{"compound": "Ni5SiO7", "space_group": "R3m, No. 160", "method": "ML-r²SCAN+U and HSE06", "static dielectric constant": 8.9}